A fitted model's guesses for known or invented materials (not calculations)

Y3MgAl12Ga12Cu2 (space group P4/mmm)
functional: ML-r2SCAN meta-GGA
plasma frequency: 5.08 eV

Au5Zn2Cu2 (space group C2/m)
functional: ML-r2SCAN meta-GGA
plasma frequency: 7.16 eV

CaPd6Si4 (space group P-6m2)
functional: ML-r2SCAN meta-GGA
plasma frequency: 3.67 eV

Fe3PtP8 (space group P2/m)
functional: ML-r2SCAN, from the Fermi surface
⟨ω_p⟩: 2.18 eV

Ca4LaAg5 (space group P4/mmm)
functional: ML-r2SCAN meta-GGA
plasma frequency: 4.80 eV

Y3Mg3Pt2Al (space group P-3m1)
functional: ML-r2SCAN meta-GGA
Drude plasma frequency calculated with r2SCAN: 3.66 eV

La3V2Ir2Rh3Au (space group P4mm)
functional: ML-r2SCAN meta-GGA
plasma frequency: 2.88 eV

MgZr2Sn7Ir7 (space group I4/mmm)
functional: ML-r2SCAN meta-GGA
plasma frequency: 3.02 eV

Ba2Ni6PIrPd5 (space group P4/nmm)
functional: ML-r2SCAN meta-GGA
plasma frequency: 2.71 eV

ScRh2Ge2 (space group I4/mmm)
functional: ML-r2SCAN meta-GGA
plasma frequency: 4.09 eV

Hf3Pd2AgAl3 (space group P-62m)
functional: ML-r2SCAN meta-GGA
plasma frequency: 3.00 eV

Hf5Zr5Ga6 (space group Amm2)
functional: ML-r2SCAN meta-GGA
plasma frequency: 2.48 eV

Ce10Sn15Sb2Te20N3 (space group R3)
functional: ML-r2SCAN+rVV10
plasma frequency: 0.74 eV

In4AsPt4S6O (space group I-42m)
functional: ML-r2SCAN meta-GGA
Drude plasma frequency calculated with r2SCAN: 2.07 eV

Ba4Cu4PdPt3 (space group P-6m2)
functional: ML-r2SCAN meta-GGA
plasma frequency: 3.14 eV

Ir2PdZn4 (space group I4/mmm)
functional: ML-r2SCAN meta-GGA
plasma frequency: 4.43 eV

Nb2Ni2In (space group P4/mbm)
functional: ML-r2SCAN meta-GGA
plasma frequency: 2.97 eV

CaFeZr2N4 (space group Cmcm)
functional: ML-r2SCAN meta-GGA
plasma frequency: 1.79 eV

FeTaB (space group Pnma)
functional: ML-r2SCAN meta-GGA
plasma frequency: 2.41 eV

ZrVAgAs4 (space group P1)
functional: ML-r2SCAN meta-GGA
plasma frequency: 1.77 eV

Zr5Al2SbN (space group R3m)
functional: ML-r2SCAN meta-GGA
plasma frequency: 2.17 eV

BaRu3Au2 (space group P6/mmm)
functional: ML-r2SCAN meta-GGA
plasma frequency: 3.92 eV

Sm2Y6Mn3Sb5Au5 (space group P2_1/m)
functional: ML-r2SCAN meta-GGA
plasma frequency: 1.67 eV

BaPd3Si5 (space group Cm)
functional: ML-r2SCAN meta-GGA
plasma frequency: 3.93 eV

La6Si2Bi (space group Immm)
functional: ML-r2SCAN meta-GGA
plasma frequency: 1.41 eV

CaLaIr5Sn2 (space group P4/mmm)
functional: ML-r2SCAN meta-GGA
plasma frequency: 3.47 eV

ZrNbC2 (space group I4_1/amd)
functional: ML-r2SCAN meta-GGA
plasma frequency: 5.65 eV

HfNiAl2 (space group Cmcm)
functional: ML-r2SCAN meta-GGA
plasma frequency: 3.79 eV

CeZr2Si2C (space group P4/mmm)
functional: ML-r2SCAN meta-GGA
plasma frequency: 2.56 eV

BaSbSn (space group P-62m)
functional: ML-r2SCAN meta-GGA
plasma frequency: 2.87 eV

LaIr3Zn2 (space group Fm-3m)
functional: ML-r2SCAN meta-GGA
plasma frequency: 3.76 eV

Ta2Ru5GaB2 (space group P4/mbm)
functional: ML-r2SCAN meta-GGA
plasma frequency: 3.13 eV